Machine-learning estimates for possibly hypothetical materials:

ML-DFT (r2SCAN) run on SrPd4In8 [#139] finished: ε2 at 0.75 eV excluding the intraband (Drude) term = 55
ML-DFT (r2SCAN) run on Ag10Zn3In3 [P-62m] finished: −Re(ε)/Im(ε) at a wavelength of 633 nm = 1.18
ML-DFT (r2SCAN) run on Y3Zn8In [#160] finished: position of the reflectivity dip = 505 nm
ML-r2SCAN+U run on BaLaNiO4 [#107] finished: energy of the lowest non-ferromagnetic order relative to the ferromagnetic state = 3 meV per magnetic atom
ML-r2SCAN+rVV10 run on Ba2SiSe4 [#11] finished: DOS effective mass md* of the conduction band = 1.39 m₀
ML-r2SCAN + SOC run on Rb2PbTl2S4 [#12] finished: conduction-band spin splitting = 0.0 meV
ML-DFT (r2SCAN) run on Sc2MgGeC [#123] finished: CIE 1976 lightness = 74.0
ML-r2SCAN+rVV10 and r2SCAN run on Bi2TeSe2 [#160] finished: stabilisation energy of the hole polaron = 10.9 meV
ML-HSE06 + SOC run on Ga0.1875In0.8125As/MgS0.625Se0.1875Te0.1875 interface, (001) orientation, at the in-plane lattice constant of InP finished: predicted band gap Eg of MgS0.625Se0.1875Te0.1875 = 3.16 eV
ML-DFT (r2SCAN) run on Na2SrSiS4 [#44] finished: modulus of elasticity in tension = 47.7 GPa
ML-r2SCAN + SOC run on CaTe3O8 [P42/m] finished: SOC-induced valence-band spin splitting = 0.00 meV
ML-DFT (r2SCAN) run on MgAg6Zn3 [P21/m] finished: lowest free-carrier plasma energy = 7.13 eV